Estimates for ideal, clean interfaces

According to estimated r2SCAN+rVV10, P63mc MoN(10-11) on P6/mmm YGa2(0001) has an ideal work of separation of 3.31 J/m2. At the estimated r2SCAN+rVV10 level, LaTe(100) with a TaSi2(10-11) overlayer shows an ideal work of separation of 1.71 J/m2. At the estimated r2SCAN+rVV10 level, Zr(10-10) with an In(001) overlayer shows an ideal work of separation of 2.51 J/m2. At the estimated r2SCAN+rVV10 level, Sr2TiO4(001) with a MgGeN2(100) overlayer shows an ideal work of separation of 1.32 J/m2. According to estimated r2SCAN+rVV10, P63/mmc Ti3Al(0001) on Pm-3m KZnF3(110) (remark: this method failed a lab check: work of separation) has an ideal work of separation of 2.05 J/m2. At the estimated r2SCAN+rVV10 level, BaO2H2(001) with a GaP(111)A overlayer shows an ideal work of separation of 1.02 J/m2. According to estimated r2SCAN+rVV10, Ba4Sb2O(001) with a NbC(100) overlayer (remark: this method failed a lab check: work of separation) has an ideal work of separation of 0.74 J/m2. At the estimated r2SCAN+rVV10 level, SrF2(111) with a RuO2(100) overlayer (remark: this method failed a lab check: work of separation) shows an ideal work of separation of 0.72 J/m2. At the estimated r2SCAN+rVV10 level, the W5Si3-type W5Si3(101)–Nb(110) interface (remark: this method has passed no lab check, and failed one on pairs that react) shows an ideal work of separation of 4.44 J/m2. At the estimated r2SCAN+rVV10 level, ZrGe(110) with a Ru5Si3(110) overlayer shows an ideal work of separation of 3.64 J/m2. At the estimated r2SCAN+rVV10 level, Fm-3m Au(100) on Fddd TiSi2(111) shows an ideal work of separation of 2.39 J/m2. According to estimated r2SCAN+rVV10, Fm-3m Ni(100) on R-3m Bi(0001) has an ideal work of separation of 1.72 J/m2. At the estimated r2SCAN+rVV10 level, ZrB12(110) with a PtSi(101) overlayer shows an ideal work of separation of 3.12 J/m2. According to estimated r2SCAN+rVV10, Ba3SnO(111) with a Ga(100) overlayer has an ideal work of separation of 1.69 J/m2. According to estimated r2SCAN+rVV10, BaWO4(101) with a PdTe2(0001) overlayer (remark: this method failed a lab check: work of separation) has an ideal work of separation of 0.3 J/m2. According to estimated r2SCAN+rVV10, ThNiSn(110) with a ZnSnSb2(110) overlayer has an ideal work of separation of 1.86 J/m2. According to estimated r2SCAN+rVV10, Sb2AsS2(20-1) with a ZrSiSe(001) overlayer (remark: this method failed a lab check: work of separation) has an ideal work of separation of 0.34 J/m2. At the estimated r2SCAN+rVV10 level, Co2MnSi(111) with a TaSi2(10-11) overlayer shows an ideal work of separation of 4.65 J/m2. According to estimated r2SCAN+rVV10, V2AlC(10-10) with a Hf(0001) overlayer has an ideal work of separation of 3.09 J/m2. At the estimated r2SCAN+rVV10 level, cubic HfO2(111) with a Mo2C(101) overlayer (remark: this method failed a lab check: work of separation) shows an ideal work of separation of 1.72 J/m2. At the estimated r2SCAN+rVV10 level, Ge(100) with a NiMnSb(110) overlayer (remark: this method failed a lab check: work of separation) shows an ideal work of separation of 2.04 J/m2. According to estimated r2SCAN+rVV10, Im-3m Mo(100) on Pm-3m ThTe(100) has an ideal work of separation of 3.66 J/m2. According to estimated r2SCAN+rVV10, Ni(111) on Mo2B(101) (CuAl2 structure) (remark: this method has passed no lab check, and failed one on pairs that react) has an ideal work of separation of 4.55 J/m2. At the estimated r2SCAN+rVV10 level, Tm2O2S(0001) with a Cr2AlC(0001) overlayer (remark: this method failed a lab check: work of separation) shows an ideal work of separation of 2.35 J/m2. According to estimated r2SCAN+rVV10, GaF3(10-14) with a PdF4(100) overlayer has an ideal work of separation of 0.98 J/m2. At the estimated r2SCAN+rVV10 level, BaS3(001) with a Nb3Al2C(100) overlayer (remark: this method failed a lab check: work of separation) shows an ideal work of separation of 3.01 J/m2. According to estimated r2SCAN+rVV10, Nb3Sn(110) with a ZrMo2(110) overlayer has an ideal work of separation of 6.23 J/m2. According to estimated r2SCAN+rVV10, t-ZrO2(101) with a Dy(0001) overlayer (remark: this method failed a lab check: work of separation) has an ideal work of separation of 2.2 J/m2. At the estimated r2SCAN+rVV10 level, MgO2H2(0001) with a ZrW2(110) overlayer (remark: this method failed a lab check: work of separation) shows an ideal work of separation of 1.12 J/m2. According to estimated r2SCAN+rVV10, P-6m2 WC(11-20) on P63/mmc Ti3Al(0001) has an ideal work of separation of 5.92 J/m2. At the estimated r2SCAN+rVV10 level, TiSe(10-10) with a VB(010) overlayer shows an ideal work of separation of 2.93 J/m2. According to estimated r2SCAN+rVV10, Fm-3m Au(110) on P42/mnm V8N(110) has an ideal work of separation of 4.37 J/m2.